KAlO2 [Pna21] | ML-r²SCAN (remark: without LO-TO splitting) | maximum zone-center phonon frequency (no LO-TO splitting): 909 cm-1
Al7Cd5O16 [P2/m] | ML-r²SCAN (remark: without LO-TO splitting) | maximum zone-center phonon frequency (no LO-TO splitting): 821 cm-1
Y3N2F3 [P-1] | ML-r²SCAN (remark: without LO-TO splitting) | maximum zone-center phonon frequency (no LO-TO splitting): 658 cm-1
As4CoPd [P2/m] | ML-r²SCAN (remark: without LO-TO splitting) | maximum zone-center phonon frequency (no LO-TO splitting): 286 cm-1